At the ML-r²SCAN level, Ag alloyed with Zn (T = 750 K) shows a free energy of segregation to grain boundaries of -0.14 eV. At the ML-r²SCAN level, Ta alloyed with Re (T = 450 K) shows a free energy of segregation to grain boundaries of -0.17 eV. According to ML-r²SCAN, Ru alloyed with Na (T = 750 K) has a free energy of segregation to grain boundaries of -0.93 eV. At the ML-r²SCAN level, Rh in Al at 450 K shows a free energy of segregation to grain boundaries of -0.52 eV. At the ML-r²SCAN level, Cu alloyed with Ca (T = 750 K) shows a free energy of segregation to grain boundaries of -1.34 eV. According to ML-r²SCAN, Cu alloyed with S (T = 650 K) has a free energy of segregation to grain boundaries of -0.97 eV. At the ML-r²SCAN level, Cu alloyed with Se (T = 700 K) shows a free energy of segregation to grain boundaries of -0.80 eV. According to ML-r²SCAN, Cu alloyed with N (T = 450 K) has a free energy of segregation to grain boundaries of -0.66 eV. At the ML-r²SCAN level, Tl in Cu at 850 K shows a free energy of segregation to grain boundaries of -0.72 eV. At the ML-r²SCAN level, Pd alloyed with Pb (T = 400 K) shows a free energy of segregation to grain boundaries of -0.38 eV. According to ML-r²SCAN, Hg in Cu at 500 K has a free energy of segregation to grain boundaries of -0.54 eV. At the ML-r²SCAN level, Cu alloyed with As (T = 450 K) shows a free energy of segregation to grain boundaries of -0.63 eV. At the ML-r²SCAN level, W alloyed with O (T = 600 K) shows a free energy of segregation to grain boundaries of -3.16 eV. At the ML-r²SCAN level, Au alloyed with Hg (T = 550 K) shows a free energy of segregation to grain boundaries of -0.27 eV. At the ML-r²SCAN level, La in Ag at 600 K shows a free energy of segregation to grain boundaries of -0.93 eV. At the ML-r²SCAN level, Cu alloyed with Ti (T = 800 K) shows a free energy of segregation to grain boundaries of -0.42 eV. According to ML-r²SCAN, Ge in Ni at 900 K has a free energy of segregation to grain boundaries of -0.36 eV. At the ML-r²SCAN level, Cu alloyed with Au (T = 650 K) shows a free energy of segregation to grain boundaries of -0.33 eV. According to ML-r²SCAN, Mo alloyed with Mn (T = 500 K) has a free energy of segregation to grain boundaries of -0.41 eV. According to ML-r²SCAN, Al alloyed with Rh (T = 800 K) has a free energy of segregation to grain boundaries of -0.51 eV. According to ML-r²SCAN, Ga in Pd at 750 K has a free energy of segregation to grain boundaries of -0.25 eV. According to ML-r²SCAN, Ag alloyed with Tl (T = 500 K) has a free energy of segregation to grain boundaries of -0.26 eV. At the ML-r²SCAN level, Bi in Ag at 600 K shows a free energy of segregation to grain boundaries of -0.33 eV. According to ML-r²SCAN, Br in Pd at 750 K has a free energy of segregation to grain boundaries of -0.73 eV.